SrSnO₃(010) [Pnma]/SnF₃(110) [Fm3̄m] heterostructure by ML-r²SCAN+rVV10 with HSE06 band edges -> band offset VBM(SrSnO₃) − VBM(SnF₃) -0.6 eV
KI(110) [Fm3̄m]/Na₂HgO₂(001) [I4/mmm] heterostructure, fit 2 by ML-r²SCAN+rVV10 with HSE06 band edges -> band offset VBM(KI) − VBM(Na₂HgO₂) -0.8 eV
SnS₂(0001) [P3̄m1]/BeSe(110) [F4̄3m] heterostructure, fit 2 by ML-r²SCAN+rVV10 with HSE06 band edges -> band offset VBM(SnS₂) − VBM(BeSe) -0.9 eV
AlAs(110) [F4̄3m]/GaSe(0001) [P6̄m2] heterostructure by ML-r²SCAN+rVV10 with HSE06 band edges -> band offset VBM(AlAs) − VBM(GaSe) -0.2 eV
P63mc ZnO(0001)A on P42/mnm GeO2(110) by ML-r²SCAN+rVV10 with HSE06 band edges -> band offset VBM(ZnO) − VBM(GeO₂) 0.9 eV
Fm-3m Li2O(111) on P-6m2 GaSe(0001) by ML-r²SCAN+rVV10 with HSE06 band edges -> band offset VBM(Li₂O) − VBM(GaSe) 0.1 eV
Pnma Ca2SiO4(100) on P-4m2 InGaSb2(112) [zincblende (110)], fit 2 by ML-r²SCAN+rVV10 with HSE06 band edges -> band offset VBM(Ca₂SiO₄) − VBM(InGaSb₂) -2.6 eV
P63/mmc Na3Sb(10-10) on P21/m ZrSe3(001) by ML-r²SCAN+rVV10 with HSE06 band edges -> band offset VBM(Na₃Sb) − VBM(ZrSe₃) 0.5 eV
R-3m Bi2Se3(0001) on P-3m1 HfS2(0001) by ML-r²SCAN+rVV10 with HSE06 band edges -> band offset VBM(Bi₂Se₃) − VBM(HfS₂) 0.9 eV
Sr₃P₂O₈(0001) [R3̄m]/SnNb₂O₆(100) [C2/c] heterostructure by ML-r²SCAN+rVV10 with HSE06 band edges -> band offset VBM(Sr₃P₂O₈) − VBM(SnNb₂O₆) -1.2 eV
Fmmm Cs2P3(111) on Pbca HfO2(010) by ML-r²SCAN+rVV10 with HSE06 band edges -> band offset VBM(Cs₂P₃) − VBM(HfO₂) 4.5 eV
Tb₂O₂Te(103) [I4/mmm]/SrGd₂O₄(001) [Pnma] heterostructure by ML-r²SCAN+rVV10 with HSE06 band edges (remark: 4f levels left out) -> band offset VBM(Tb₂O₂Te) − VBM(SrGd₂O₄) 2.5 eV
I41/amd BaCu2O2(001) on I-42d CuInSe2(101), fit 2 by ML-r²SCAN+rVV10 with HSE06 band edges -> band offset VBM(BaCu₂O₂) − VBM(CuInSe₂) -0.2 eV
RbSmS₂(101̄1) [R3̄m]/ScPtAs(110) [F4̄3m] heterostructure by ML-r²SCAN+rVV10 with HSE06 band edges (remark: 4f levels left out) -> band offset VBM(RbSmS₂) − VBM(ScPtAs) -2.7 eV
CaMg₂Sb₂(0001) [P3̄m1]/ScAlN₂(010) [Pmc2₁] [wurtzite (10-10)] heterostructure by ML-r²SCAN+rVV10 with HSE06 band edges -> band offset VBM(CaMg₂Sb₂) − VBM(ScAlN₂) 2.0 eV
BN(0001) [P6₃/mmc]/Mg₄Ta₂O₉(0001) [P3̄c1] heterostructure by ML-r²SCAN+rVV10 with HSE06 band edges -> band offset VBM(BN) − VBM(Mg₄Ta₂O₉) -0.7 eV